Estimates for ideal, clean interfaces

| Formula | Functional | Remark | Result |
|---|---|---|---|
| film of fcc Au(100) on cubic NiAl(110) | ML-predicted r2SCAN+rVV10 | - | interface separation energy 2.93 J m⁻² |
| I-4 Zr3Te(110) on Pnma SrNbO3(101) | ML-predicted r2SCAN+rVV10 | - | interface separation energy 2.97 J m⁻² |
| film of cubic TiN(100) on γ-AgI(100) | ML-predicted r2SCAN+rVV10 | this method failed a lab check: work of separation | interface separation energy 0.5 J m⁻² |
| film of cubic RuSi(100) on trigonal Ho₂O₂Se(0001) | ML-predicted r2SCAN+rVV10 | - | interface separation energy 1.41 J m⁻² |
| film of β-Zr₂N₂S(0001) on cubic CdSe(110) | ML-predicted r2SCAN+rVV10 | - | interface separation energy 0.43 J m⁻² |
| film of L12 VIr₃(110) on cubic LaPt₂(111) | ML-predicted r2SCAN+rVV10 | - | interface separation energy 4.11 J m⁻² |
| Fm-3m SrS(100) on P4/nmm TmOI(001) | ML-predicted r2SCAN+rVV10 | - | interface separation energy 0.25 J m⁻² |
| film of tetragonal BaNb₇O₉(001) on kagome CoSn(101̄0) | ML-predicted r2SCAN+rVV10 | - | interface separation energy 1.26 J m⁻² |
| Cmcm CaAg(001) on C2/m TaSb2(001) | ML-predicted r2SCAN+rVV10 | - | interface separation energy 1.78 J m⁻² |
| P6/mmm YCu5(0001) on P-3m1 SrZn2As2(0001) | ML-predicted r2SCAN+rVV10 | this method failed a lab check: work of separation | interface separation energy 1.85 J m⁻² |
| P63/mmc Zn(0001) on F-43m ScNiSb(110) | ML-predicted r2SCAN+rVV10 | this method failed a lab check: work of separation | interface separation energy 1.5 J m⁻² |
| Fd-3m LaRu2(110) on Pbca ZnAs(010) | ML-predicted r2SCAN+rVV10 | this method failed a lab check: work of separation | interface separation energy 2.71 J m⁻² |
| P6/mmm TiB2(10-12) on I4/mcm Cr5B3(112) | ML-predicted r2SCAN+rVV10 | - | interface separation energy 5.05 J m⁻² |
| I-42d MgSiAs2(001) on Pnma CsPbBr3(010) | ML-predicted r2SCAN+rVV10 | - | interface separation energy 0.72 J m⁻² |
| NiAl(110) deposited on Mo₂B(101) (CuAl2 type) | ML-predicted r2SCAN+rVV10 | this method has passed no lab check, and failed one on pairs that react | work of interfacial separation per unit area 3.67 J m⁻² |
| film of monoclinic Hf₂Te(001) on orthorhombic TiGe₂(111) | ML-predicted r2SCAN+rVV10 | - | interface separation energy 1.3 J m⁻² |
| film of cubic CoAl(110) on trigonal CaMg₂Sb₂(0001) | ML-predicted r2SCAN+rVV10 | this method failed a lab check: work of separation | interface separation energy 1.6 J m⁻² |
| film of rutile IrO₂(100) on fcc Pb(111) | ML-predicted r2SCAN+rVV10 | - | interface separation energy 1.85 J m⁻² |
| Ni(001) deposited on KBr(110) (rock salt type) | ML-predicted r2SCAN+rVV10 | this method failed a lab check: a work of adhesion's change between two substrates | work of interfacial separation per unit area 0.56 J m⁻² |
| film of fcc Ag(100) on cubic Ge(111) | ML-predicted r2SCAN+rVV10 | this method failed a lab check: work of separation | interface separation energy 1.93 J m⁻² |
| Pnma FeB(110) on P4/mmm BaNb4O6(001) | ML-predicted r2SCAN+rVV10 | - | interface separation energy 1.48 J m⁻² |
| P-6m2 WN(10-10) on P21/c Co2Al9(001) | ML-predicted r2SCAN+rVV10 | - | interface separation energy 2.01 J m⁻² |
| film of cubic Ge(100) on rhombohedral CaCN₂(011̄2) | ML-predicted r2SCAN+rVV10 | - | interface separation energy 0.63 J m⁻² |
| film of tetragonal NbAs(001) on C15 MgCu₂(100) | ML-predicted r2SCAN+rVV10 | - | interface separation energy 3.51 J m⁻² |